Estimated by a model fitted to DFT

| Compound | Space group | System | Method | Migration barrier [eV] |
|---|---|---|---|---|
| tetragonal ZrO2 | - | vacancy-assisted diffusion of substitutional Sr on Zr sites, charge state -6 | surrogate HSE06 | 3.1 |
| C | Fd-3m | Re migration by the interstitial mechanism, diamond-cubic, charge +1 | estimated r²SCAN | 3.82 |